Estimates, from a fitted model

Columns: ML-estimated shear modulus [GPa]; ML-estimated ΔH_f [eV/atom]
V2AlB = 122, -0.52
MoS2O9 = 13.0, -1.50
YNi2Pb = 34.1, -0.41
SrGeF6 = 20.4, -3.33
Eu2CoPtO6 (P21/c, #14) = 57, -2.22
Na5BiO4 (Pmmn, #59) = 23.9, -1.50
Ca0.9988Na0.0012CO3 = 34.8, -2.53
FeAgPO4 = 34.0, -1.85
Sr3P2Se8 (R-3c, #167) = 16.3, -1.22
Pd11Ge19 = 39.2, -0.36
KZn0.85Sr0.15F3 = 32.7, -2.99
Li5EuMo2F15 = 27.2, -3.15
Ti9Cu = 44.1, -0.03
Mg1.6Cd0.4Si0.44Sn0.55Bi0.01 = 35.1, -0.20
C2/c Eu2W4O11 = 67, -2.54
BaNd2Ga2O7 = 73, -3.10
AlCoGe2 = 58, -0.25
ScAl3B4O12 = 100, -3.16
CrV0.01Ta0.99O4 (P42/mnm, #136) = 112, -2.80
Sc3Ag4Ge4 = 51, -0.50
Mn2AlC = 93, -0.20
Fe0.22Ni0.78 = 85, -0.09
Ti0.8Ba0.2C0.97 = 104, -0.66
Si0.999Sb0.001 = 65, -0.07
AlB2C = 138, -0.19
LaV14Sn2 = 59, -0.13
Y2Te3 = 22.4, -1.61
Ce3MnRh6 = 39.7, -0.72
Na0.05Ag0.95Cl = 7.6, -0.70
OCo2 = 45.2, -0.69
YF2 = 37.9, -3.74
Zr3H9N = 47.5, -0.57